Approximate values from a learned model for known or invented materials (not calculations):

We ran ML-r2SCAN meta-GGA on the copper magnesium fluoride CuMg2F8 [#12] and found that its vibrational Helmholtz energy A_vib at 298 K is 28 meV atom⁻¹.

When Ti4Al3V2ZnAu6 [#65] is calculated with ML-r2SCAN meta-GGA, the sound velocity v_T (shear mode) is 2.15 km s⁻¹.

When Ge26H36CoN2O14 [#2] is calculated with ML-r2SCAN+rVV10, the conduction-band density-of-states effective mass is 5.2 m₀.

We ran ML-r2SCAN+rVV10 shifted to the HSE06 gap on C15Cl15IN4 [#11] and found that its α_dir(589 nm) is 0.0 per μm.

When Al0.62Si0.38O0.9N0.53 glass is calculated with ML-r2SCAN+rVV10 (remark: a learned potential made the glass), the bond length averaged over all bonds is 1.784 Å.

When the palladium indium germanide Pd8In2Ge [#71] is calculated with ML-r2SCAN meta-GGA, the lowest plasmon energy is 13.5 eV.

When La4Cu4O4Se3Ge [#42] is calculated with ML-r2SCAN meta-GGA, the maximum piezoelectric coupling k² for the thickness mode is 0.42 %.

We ran ML-r2SCAN+rVV10 on TiGeSe4 [#36] and found that its Debye temperature T_D is 243 K.

We ran ML-r2SCAN+rVV10 with HSE06 band edges on a titanium disilicide (010) (Cmcm) contact to orthorhombic aluminum tantalate (010) (remark: this method failed a lab check) and found that its p-type Schottky barrier height is 4.39 eV.

We ran ML-r2SCAN meta-GGA on Cd2SnSiP4 [#82] (T/K = 300) and found that its phonon thermal diffusivity is 7.7 mm²/s.

When Y9Sc3Sb8PSe3 [#176] is calculated with ML-r2SCAN+rVV10, the imaginary part of the interband dielectric function at 1.25 eV is 8.5.

When the barium aluminum oxide BaAl2O4 [#40] is calculated with ML-HSE06 hybrid DFT, the refractive index n is 1.659.